These calculated values have been blurred a little, so none is exact

According to approximate hybrid DFT (HSE06), an yttrium-for-hafnium substitution complexed with a gallium-for-hafnium substitution in Hf1 O4 Zr1 (Pc, No. 7) (long-range-ordered alloy) (remark: the host may rearrange around Ga_Hf–Y_Hf(0)) has an ε(0/-) − E_v of 0.95 eV. According to approximate hybrid DFT (HSE06), Ge on Zr's site next to Ti on Zr's site in monoclinic ZrO2 (P21/c) has an ε(0/2-) − E_v of 3.34 eV.